A fitted model's guesses for possibly hypothetical materials:

ML-r²SCAN+rVV10 with HSE06 band edges run on Ca3PN(110) [Pm-3m] grown on barium disilicate (100) [Pnma] finished: valence band offset Ev(Ca3PN) − Ev(BaSi2O5) = 5.11 eV
ML-DFT (r2SCAN) run on CuSbN2 in Cm finished: shear elastic modulus = 30.0 GPa